Task: estimate the ML-r2SCAN result for K7RbEu8V8O32 in Pmma.
Answer: formation energy -2.85 eV per atom

Q: What does ML-r²SCAN+rVV10 give for Ba2CdScN in P2_1/m?
A: The formation energy is -0.70 eV per atom.